A fitted model's guesses for real and hypothetical materials (not simulated directly):

ML-r2SCAN gives Ba<sub>2</sub>RuIrGa<sub>6</sub> (#225) an interband contribution to ε<sub>2</sub> at 3 eV of 17.7. ML-r2SCAN gives HfTaLa<sub>4</sub> (#216) an interband contribution to ε<sub>2</sub> at 0.5 eV of 98. ML-r2SCAN predicts that zinc cyanamide (#119) (at T = 300 K) has a lattice thermal conductivity at a grain size of 100 nm of 5.9 W/(m K). ML-r2SCAN predicts that Co<sub>5</sub>CuAl<sub>6</sub> (#65) has a second-order elastic constant C<sub>66</sub> of 86.3 GPa.